Rb₂Mo₂O₃(O₂)₄·4H₂O (space group P1̄) by ML-DFT-r2SCAN -> effective mass of electrons 27.6 m_0
β-(AlₓGa₁₋ₓ)₂O₃ (x = 0.625)–β-(AlₓGa₁₋ₓ)₂O₃ (x = 0.75) heterointerface, coherently strained to (001)-oriented β-Ga₂O₃ by an ML model of a dielectric-dependent hybrid with spin–orbit coupling (remark: this method failed a lab check) -> barrier height for electrons going from β-Al₁.₂₅Ga₀.₇₅O₃ to β-Al₁.₅Ga₀.₅O₃ 0.16 eV
Pt₃Sn(111)/BiOI monolayer junction by ML-r2SCAN+rVV10 with HSE06 band edges (remark: this method failed a lab check) -> electron Schottky barrier 0.02 eV
Ag₃Fe₂In₆Na₄Rb₃Se₁₆ (space group R3m) by ML-DFT-r2SCAN -> hole effective mass mp* 2.91 m_0